Machine-learning estimates, not calculations

Pm-3m TiIr3(100)/I4/mmm Ba2PbO4(001) / surrogate r²SCAN+rVV10 (remark: this method failed a lab check: work of separation) / work of separation: 2.49 J/m²
Pm-3n Nb3Pt(111)/P6/mmm YGa2(0001) / surrogate r²SCAN+rVV10 / work of separation: 4.08 J/m²